Q: What does ML-DFT-r2SCAN give for a La3Au gate electrode on amorphous HfO2, with 4.5 interfacial O atoms per nm² (remark: a learned potential made the glass)?
A: The unrelaxed work of separation is 3.61 J/m².

Q: What does ML-DFT-r2SCAN give for a largely disordered LaPt gate electrode on amorphous Al2O3 (remark: a learned potential made the glass)?
A: The unrelaxed work of separation is 3.05 J/m².

Task: estimate the ML-DFT-r2SCAN result for an AlY gate electrode on amorphous HfSiO4 (remark: a learned potential made the glass).
Answer: unrelaxed work of separation 2.32 J/m²

Q: What does ML-DFT-r2SCAN give for a crystalline NbTaN2 gate electrode on amorphous ZrO2, with 2 interfacial O atoms per nm² (remark: a learned potential made the glass)?
A: The unrelaxed work of separation is 4.08 J/m².

Q: What does ML-DFT-r2SCAN give for crystalline Au3Bi on amorphous HfSiO4 (remark: a learned potential made the glass)?
A: The unrelaxed work of separation is 0.29 J/m².

Task: estimate the ML-DFT-r2SCAN result for a Ta3Cd gate electrode on amorphous HfO2 (remark: a learned potential made the glass).
Answer: unrelaxed work of separation 1.65 J/m²

Task: estimate the ML-DFT-r2SCAN result for AlIn on amorphous HfO2 (remark: a learned potential made the glass).
Answer: unrelaxed work of separation 1.37 J/m²

Task: estimate the ML-DFT-r2SCAN result for a MoZr gate electrode on amorphous HfSiO4 (remark: a learned potential made the glass).
Answer: unrelaxed work of separation 2.39 J/m²

Q: What does ML-DFT-r2SCAN give for a TaZr gate electrode on amorphous ZrO2, with 7 interfacial O atoms per nm² (remark: a learned potential made the glass)?
A: The unrelaxed work of separation is 3.11 J/m².

Task: estimate the ML-DFT-r2SCAN result for a crystalline Hf3NbN4 gate electrode on amorphous Al2O3, with 4.5 interfacial O atoms per nm² (remark: a learned potential made the glass).
Answer: unrelaxed work of separation 4.60 J/m²

Q: What does ML-DFT-r2SCAN give for a crystalline TiAl gate electrode on amorphous HfO2, with 7 interfacial O atoms per nm² (remark: a learned potential made the glass)?
A: The unrelaxed work of separation is 3.19 J/m².

Q: What does ML-DFT-r2SCAN give for a crystalline Al3Sc gate electrode on amorphous Al2O3 (remark: a learned potential made the glass)?
A: The unrelaxed work of separation is 1.98 J/m².

Task: estimate the ML-DFT-r2SCAN result for a Tc gate electrode on amorphous Al2O3, with 7 interfacial O atoms per nm² (remark: a learned potential made the glass).
Answer: unrelaxed work of separation 1.92 J/m²

Q: What does ML-DFT-r2SCAN give for a crystalline Ta3Ru gate electrode on amorphous Al2O3, with 2 interfacial O atoms per nm² (remark: a learned potential made the glass)?
A: The unrelaxed work of separation is 2.70 J/m².

Task: estimate the ML-DFT-r2SCAN result for a crystalline TaLuN2 gate electrode on amorphous HfO2 (remark: a learned potential made the glass).
Answer: unrelaxed work of separation 1.82 J/m²

Task: estimate the ML-DFT-r2SCAN result for a CdRu gate electrode on amorphous HfO2, with 7 interfacial O atoms per nm² (remark: a learned potential made the glass).
Answer: unrelaxed work of separation 2.55 J/m²

Task: estimate the ML-DFT-r2SCAN result for a TiCr gate electrode on amorphous HfO2 (remark: a learned potential made the glass).
Answer: unrelaxed work of separation 3.75 J/m²

Task: estimate the ML-DFT-r2SCAN result for a largely disordered ScV gate electrode on amorphous Al2O3, with 4.5 interfacial O atoms per nm² (remark: a learned potential made the glass).
Answer: unrelaxed work of separation 3.45 J/m²

Q: What does ML-DFT-r2SCAN give for a crystalline Ta3MoN4 gate electrode on amorphous HfO2 (remark: a learned potential made the glass)?
A: The unrelaxed work of separation is 1.33 J/m².

Task: estimate the ML-DFT-r2SCAN result for an Ag3Ti gate electrode on amorphous Al2O3 (remark: a learned potential made the glass).
Answer: unrelaxed work of separation 1.10 J/m²

Q: What does ML-DFT-r2SCAN give for crystalline Mo3TaN4 on amorphous SiO2 (remark: a learned potential made the glass)?
A: The unrelaxed work of separation is 0.95 J/m².

Task: estimate the ML-DFT-r2SCAN result for a W3La gate electrode on amorphous SiO2 (remark: a learned potential made the glass).
Answer: unrelaxed work of separation 2.10 J/m²

Q: What does ML-DFT-r2SCAN give for a Re3Os gate electrode on amorphous HfO2, with 7 interfacial O atoms per nm² (remark: a learned potential made the glass)?
A: The unrelaxed work of separation is 2.32 J/m².

Task: estimate the ML-DFT-r2SCAN result for a crystalline LuTiN2 gate electrode on amorphous HfO2, with 7 interfacial O atoms per nm² (remark: a learned potential made the glass).
Answer: unrelaxed work of separation 4.07 J/m²